These calculated values have been blurred a little, so none is exact.

For the interface of In0.25Ga0.75N on GaN(0001), the valence-band offset (In0.25Ga0.75N minus GaN) at the approximate HSE06 level of theory is about 0.1 eV.
Turning to the Ge/Si(110) interface, the approximate r²SCAN valence-band offset (Ge minus Si) amounts to about 0.7 eV.
Within the approximate HSE06 approximation, the valence-band offset (Ge minus Si) for the interface of Ge on Si(001) takes the value 0.86 eV.
The valence-band offset (Si0.75Ge0.25 minus Si) for the interface between the Si0.75Ge0.25 film and the Si(001) substrate (remark: the alloy is an ordered stand-in), according to approximate r²SCAN, is 0.26 eV.
In approximate HSE06, the valence-band offset (GaAs minus Ge) associated with the interface of GaAs on Ge(001) is about -0.9 eV.
Approximate HSE06 puts the valence-band offset (In0.5Al0.5As minus In0.5Ga0.5As) for the interface of In0.5Al0.5As grown on (001) In0.5Ga0.5As at -0.4 eV.
